Surrogate-model predictions for possibly hypothetical materials (not first-principles results)

MnRu3Cu2Si2 (R3m, #160) by ML-DFT-r2SCAN → magnitude of the spin polarisation P at the Fermi energy 0.3 %
La2Si2O7(011) [P21/c]/ZnP2(001) [P43212] junction by ML-r2SCAN+rVV10 → shortest nearest-neighbour distance across the interface 1.98 angstrom
Zn2CdO2(SeO4) (P-1, #2) by ML-r2SCAN + spin-orbit coupling → spin-splitting strength α in the conduction band 0.0000 eV Å
CaGaScSe4 (I-4, #82) by ML-r2SCAN+rVV10 → cohesive energy 4.33 eV/atom
CoSrSiGe3 (Fmmm, #69) by ML-DFT-r2SCAN → E-modulus 118 GPa
Tl2CuRhCl6 (P-1) by ML-r2SCAN shifted to the HSE06 gap → RI (long-wavelength limit) 2.49
Ti3Nb3Al2 (Pmmm, #47) by ML-DFT-r2SCAN → interband contribution to ε2 at 0.5 eV 90
TiIn2SiPt11O12 (Cmmm, #65) by ML-DFT-r2SCAN → avg. Im ε_inter for λ from 800 to 2500 nm 12.6
Cs5K2Mg6B3C12N18 (P-1, #2) by ML-DFT-r2SCAN → vib. free energy (200 K) 79.2 meV atom⁻¹
GeO (Pca21, #29) by ML-r2SCAN+rVV10 → lower limit of lattice thermal conductivity 0.689 W m-1 K-1
Y8IrZn2 (Immm) by ML-DFT-r2SCAN → highest spin moment in any atom-centred sphere 0.22 μB
CuCd2InSe4 (I-42m) by ML-r2SCAN+rVV10 and HSE06 → maximum e31,f 0.235 C m⁻²
Fe6NiIr (P4/mmm, #123) by ML-DFT-r2SCAN → maximum plasma frequency 5.09 eV
CsTlUO4 (I4mm) by ML-DFT-r2SCAN → m*h,∥c 1.88 m0
Se4H5CdN3Au6 (Cc, #9) by ML-r2SCAN+rVV10 shifted to the HSE06 gap → Δn(λ → ∞) 0.244
VCr2Si6 (C222) by ML-DFT-r2SCAN → vm 6.44 km/s